# Properties predicted by machine learning for real and hypothetical materials (not calculations)

Cl1 F1 O1 Ra2 in No. 156 | ML-r2SCAN+rVV10 | effective mass of holes in the c direction: 17.5 m_0
Br1 F4 Rb5 in No. 31 | ML-r2SCAN+rVV10 | ΔHf (incl. SOC): -2.71 eV atom⁻¹
bcc W(110)/Zr5Al3C(0001) interface | ML-r2SCAN+rVV10 | contact potential: 0.92 eV
Cr1 Gd6 O12 in No. 148 | ML-r²SCAN | r²SCAN bandgap excluding SOC: 0.92 eV